These notes report only estimates from a machine-learned model of what the named methods would give, not calculations or measurements. Some random noise has been added.

Note on an overlayer of Ir(111) on rock salt-type TiN(110) with 0.35 ML of N at the buried interface (remark: not checked against measurements): relaxed film-substrate work of separation with estimated r2SCAN is about 2.2 J/m2.
Entry for the Cu(111)-on-Ga2O3(010) (β-gallia structure) interface carrying 8.0e14 atoms/cm² of S (remark: this method failed a lab check: a work of adhesion's change between two substrates): estimated r2SCAN+rVV10 film-substrate work of separation (including relaxation, with the impurity remaining on the surface where it is more stable) = 0.4 J/m².
Entry for the La(111)/TiN(001) (rock salt structure) boundary decorated with 4.5 atoms/nm² of P (remark: this method has passed no lab check, and failed one on pairs that react): estimated r2SCAN+rVV10 relaxed interfacial work of separation = 1.1 J/m².
Note that the estimated r2SCAN relaxed film-substrate work of separation for the In(101)/baddeleyite-type HfO2(-111) interface with 6.9e14 S atoms per square centimetre (remark: not checked against measurements) is 0.5 J/m².
For an overlayer of Pb(111) on berlinite-type AlPO4(10-12) with an amount of Cl equivalent to 1.31 ML at the buried interface (remark: this method failed a lab check: a work of adhesion's change between two substrates), the relaxed work of separation (impurity left on the energetically preferred surface) at the estimated r2SCAN+rVV10 level of theory is 0.2 J/m².
The estimated r2SCAN+rVV10 result for the work of adhesion (energy per area to part the interface into relaxed surfaces, leaving the impurity where the energy is lower) of polar orthorhombic hafnia-type ZrO2(210) covered first with C at 6.0 atoms per nm² and then with Mo(110) (remark: this method failed a lab check: a work of adhesion's change between two substrates) is 1.19 J/m2.
In this work, the work of separation after relaxation for Ni(001)/Ta-ended ε-TaN-type TaN(0001) with N at a coverage of 0.80 ML between film and substrate (remark: not checked against measurements) at the estimated r2SCAN level is about 1.90 J/m2.
